# Neural-network predictions for possibly hypothetical materials (not first-principles results)

At the ML-r²SCAN+rVV10 level, BaMgSe2 (space group Cmcm) shows an effective hole mass of 0.8 m_0. At the ML-r2SCAN level, Al5Fr4H15Rb4 (space group P-1) shows an effective hole mass of 4 m_0. According to ML-r²SCAN+rVV10, without spin-orbit coupling, averaged at 300 K, over all directions, Am2Cs9F12I4In3 (space group P1) has an average effective mass of holes of 16 m_0. At the ML-r²SCAN+rVV10 level, Rb3S4Ta (space group P-43m) shows an effective hole mass of 3 m_0. According to ML-r²SCAN+rVV10, Cu9MnSe14Te2Y7 (space group P-1) has an effective hole mass of 1.0 m_0. At the ML-r²SCAN+rVV10 level, AlCl10Cs3Ge (space group Cc) shows an effective hole mass of 6 m_0. According to ML-r2SCAN, Li3N4NaNb4O22 (space group Pc) has an effective hole mass of 19 m_0. At the ML-r²SCAN+rVV10 level, Cl3H3NSc (space group P-1) shows an effective hole mass of 4 m_0.